Values estimated by a neural network.

We ran ML-r²SCAN+rVV10 on Cr(110) deposited on rutile-type ZnF2(100) (remark: this method failed a lab check) and found that its ideal work of separation is 1.73 J/m².
When O3SrZn2 (space group Cc) is calculated with ML-r²SCAN, the average LTC at 300 K excluding isotope scattering, from r2SCAN Boltzmann transport calculations is 3.2 W m-1 K-1.
We ran ML-r²SCAN+rVV10 on the monolayer PtTe2/CuZn(110) interface and found that its unrelaxed work of separation W_sep is 0.96 J/m².
We ran ML-HSE06+SOC on MgTe/Hg0.6875Cd0.3125S on CdTe(001) (remark: this method failed a lab check) and found that its conduction band lineup (Hg0.6875Cd0.3125S measured from MgTe) is -1.58 eV.
We ran ML-r²SCAN+D3 on amorphous Ga39Si7As8Se46 (remark: a learned potential made the glass) and found that its energy of formation is -0.50 eV per atom.
When the monolayer MoTe2/Al(100) interface is calculated with ML-r²SCAN+rVV10 with HSE06 band edges (remark: this method failed a lab check), the n-type Schottky barrier is 0.63 eV.
When the ZnO(10-10)–PdGe interface is calculated with ML-r²SCAN with HSE06 band edges (remark: this method failed a lab check), the n-type Schottky barrier is 0.10 eV.
We ran ML-r²SCAN on the BP(001)–La interface and found that its interfacial energy σ is -1.60 J/m².